Output of a DFT surrogate for real and hypothetical materials (not first-principles results).

According to ML-DFT-HSE06, the (0001) surface of BaGa(BO3)F2 (P63/m) (from the bulk band edges) has an electron affinity of 0.54 eV.

According to ML-DFT-HSE06, the (10-17) surface plane of rhombohedral FeBr3 (R-3) (from the bulk band edges) has an electron affinity of 5.56 eV.

According to ML-DFT-HSE06, the (0 1 0) surface plane of orthorhombic Sc2MoO6 (Pca2_1) (from the bulk band edges) has an electron affinity of 4.78 eV.

At the ML-DFT-HSE06 level, the (1 1 2) surface plane of tetragonal YNbO4 (I4_1/a) (from the bulk band edges) shows an electron affinity of 2.89 eV.

According to ML-DFT-HSE06, the (001) surface of C8H4N4O2Pb (C2221) (from the bulk band edges) has an electron affinity of 2.48 eV.

At the ML-r²SCAN+rVV10 level, the (0 0 1) surface plane of tetragonal Mg4Be3Cu2Ni6HgO16 (I-42m) (from the bulk band edges) shows an electron affinity of 3.71 eV.

At the ML-DFT-r2SCAN level, the (111) surface of Nb2P4O15 (P21) (from the bulk band edges) shows an electron affinity of 5.39 eV.

According to ML-DFT-HSE06, the (1 1 0) surface plane of orthorhombic SnS3 (Cmcm) (from the bulk band edges) has an electron affinity of 4.92 eV.

At the ML-r²SCAN+U level, the (110) surface of Ba2TaSnO6 (Fm-3m) (from the bulk band edges) shows an electron affinity of 2.43 eV.

According to ML-DFT-HSE06, the (10-12) surface plane of trigonal LaTiSbO6 (P-31c) (from the bulk band edges) has an electron affinity of 3.55 eV.

According to ML-DFT-HSE06, the (0 0 1) surface plane of monoclinic LuSe2 (C2/m) (from the bulk band edges) has an electron affinity of 4.18 eV.

According to ML-DFT-r2SCAN, the (1 1 0) surface plane of monoclinic BeGeNP (Cc) (from the bulk band edges) has an electron affinity of 3.70 eV.